Estimates for ideal, clean interfaces

crystal & method & remark & separation work [J/m²] \\
\hline
rhombohedral Ga$_3$PO$_7$(11$\bar{2}$0) covered by cubic TmIn$_3$(100) & ML-predicted r2SCAN+rVV10 & this method failed a lab check: work of separation & 2.75 \\